Surrogate-model predictions for real and hypothetical materials

## tetragonal Y32Mg21Sb3Ir2Ru14 [P4/mmm, No. 123]
ML-DFT (r2SCAN) results
plasma frequency: 2.09 eV

## hexagonal V2AlC(0001)/orthorhombic TiP2S6(100)
ML-r2SCAN+rVV10 results
remark: this method failed a lab check
work of separation per unit area: 3.32 J m-2

## orthorhombic KAs(010)/trigonal SrZn2As2(10-11) interface
ML-r2SCAN+rVV10 with HSE06 band edges results
VBO (KAs − SrZn2As2): -0.13 eV

## rhombohedral ScCuO3 [R3c, No. 161]
ML-DFT (r2SCAN) results
incompressibility: 185 GPa